Crystal	Space group	Theory	Result
InGaF4	Pnna	ML-r2SCAN	r2SCAN high-frequency relative permittivity 3.23
BeO	P63/mmc	ML-r2SCAN	electronic dielectric constant 2.96
RbAgAu2Cl4	#23	ML-HSEsol	electronic dielectric constant 3.40
LiTlUTe3	Cmcm	ML-r²SCAN and r²SCAN+rVV10	electronic dielectric constant 9.0
SrCaCuO3	#12	ML-PBEsol+U	electronic dielectric constant 6.01
SrNb2Fe6Ge4O22	#14	ML-HSE06, on the structure from r²SCAN	electronic contribution to the relative permittivity at the HSE06 level 4.34
AcVGe2PbO10	#1	ML-r2SCAN	r2SCAN high-frequency relative permittivity 4.24
SrNdGaO4	P4/nmm	ML-r2SCAN	electronic dielectric constant 4.08
ScO2	C2/m	ML-r2SCAN	r2SCAN high-frequency relative permittivity 4.41
CuAsSe2	#62	ML-r2SCAN	r2SCAN high-frequency relative permittivity 17.1
Ba6Ca5Mg4Br10O10	#2	ML-r2SCAN	r2SCAN high-frequency relative permittivity 3.48
MgSi4Hg3N8	P2221	ML-r2SCAN	electronic dielectric constant 6.08
GeSb4O12	I-4	ML-r2SCAN	r2SCAN high-frequency relative permittivity 3.88
Ca7H12F2	#174	ML-HSE06	electronic dielectric constant 3.55
Y3ScAg8Bi4Se4S12	C2/c	ML-r²SCANh	electronic dielectric constant 9.4
AuAl5Se8	#88	ML-HSE06	electronic dielectric constant 5.99